ML estimates for possibly hypothetical materials.

Al9PbBi2Sb7Te (R3m) was studied in ML-r2SCAN meta-GGA, where its predicted E_gap equals 0.65 eV.

K2SeO (Imm2) was studied in ML-r2SCAN+rVV10, where its predicted E_gap equals 1.70 eV.

Within ML-r2SCAN meta-GGA, CaYGaNi (P21/m) is found to have a predicted E_gap of 0.00 eV.

Within ML-r2SCAN meta-GGA, SrPtAuAl5 (Imm2) is found to have a predicted E_gap of 0.00 eV.

Cr4Si3 (I222) was studied in ML-r2SCAN meta-GGA, where its predicted E_gap equals 0.00 eV.

Within ML-r2SCAN meta-GGA, Ca2Ni3Sn (R-3m) is found to have a predicted E_gap of 0.00 eV.

Within ML-r2SCAN+U, LaPrCuTiO6 (P21) (remark: 4f levels left out) is found to have a predicted E_gap of 1.80 eV.

Within ML-r2SCAN+rVV10, C7H6K3N3O4PbS3 (P21/m) is found to have a predicted E_gap of 3.71 eV.